Learned estimates of DFT results for real and hypothetical materials (not simulated directly).

At the ML-r²SCAN level, amorphous Fe62Co24B14 (remark: a learned potential made the glass; the modulus is about 15% above a fully relaxed glass's) shows an E-modulus of 165 GPa.